Calculated results with some random noise added

[approximate HSE06] wurtzite AlN [P63mc], Si substituting for Al with Ti substituting for Al as its nearest neighbour: 0/-1 level below the conduction band minimum = 0.1 eV
[approximate HSE06] quartz-type GeO2, B on Ge's site: 0/-1 transition level relative to the CBM (downward) = 3.55 eV
[approximate HSE06] α-SnO [P4/nmm], vacant oxygen site: CBM-referenced depth of ε(+2/0) = 0.24 eV
[approximate HSE06] CuAu-type InGaAs2, single In vacancy and Be substituting for Ga on neighbouring sites, an ordered alloy (remark: Be_Ga–v_In(0) can rearrange into a lower defect; the host may rearrange around Be_Ga–v_In(0); Be_Ga–v_In can rearrange into a lower defect): distance of the 0/-2 level below the conduction band = -0.14 eV
[approximate HSE06] monoclinic HfO2, complex of Sc replacing a Hf atom and an extra, interstitial Li atom: charge transition level (+1/0) below the conduction band minimum = 5.52 eV
[approximate HSE06] cubic ZnS, vacancy of S next to a vacancy of S: energy of the 0/-2 transition below the conduction band bottom = 0.39 eV
[approximate HSE06] diamond cubic Si, Al_Si-C_i complex (remark: Al_Si–C_i can rearrange into a lower defect): depth of the 0/-1 level below the CBM = 0.44 eV
[approximate HSE06] zinc-blende CdTe [F-43m], Ga_Cd-H_i complex: transition level below conduction band (+2/0) = 1.04 eV
[approximate HSE06] bulk 2H-WS2, Mo_W-H_i complex: energy of the 0/-1 transition below the conduction band bottom = 0.55 eV
[approximate HSE06] alpha-quartz SiO2 [P3221], B on Si's site next to Hf on Si's site: distance of the 0/-1 level below the conduction band = 5.99 eV
[approximate HSE06] rock-salt MgO, B on Mg's site: E_C − ε(+1/0) = 0.54 eV
[approximate HSE06] bixbyite In2O3 [Ia-3], C on the O site next to an extra, interstitial F atom (remark: C_O–F_i(+2) can rearrange into a lower defect; at or just beyond a band edge in HSE06): transition level below conduction band (+2/0) = -0.3 eV
[approximate HSE06] zinc-blende BN, Mg on the B sublattice and substitutional Be on the B site side by side: E_C − ε(0/-1) = 5.47 eV
[approximate HSE06] β-Si3N4, B on Si's site next to B on Si's site (remark: the host may rearrange around B_Si–B_Si(+1); the host may rearrange around B_Si–B_Si(0)): E_C − ε(+1/0) = 4.78 eV
[approximate HSE06] wurtzite GaN, S substituting for N with an empty Ga lattice site as its nearest neighbour (remark: S_N–v_Ga can rearrange into a lower defect): +1/0 thermodynamic level below the CBM = 1.54 eV
[approximate HSE06] β-Ga2O3 [C2/m], N on O's site next to N on O's site: +2/0 thermodynamic level below the CBM = 2.05 eV
[approximate HSE06] tetragonal rutile SnO2, aluminum on the tin site next to indium replacing a tin atom: transition level below conduction band (0/-1) = 1.58 eV
[approximate HSE06] 2H-MoS2, C substituting for S next to substitutional W on the Mo sublattice: ε(0/-1) measured down from the conduction band edge = 0.99 eV
[approximate HSE06] monoclinic ZrO2 [P21/c], C on O's site next to Ti on Zr's site: CBM-referenced depth of ε(+2/-2) = 1.85 eV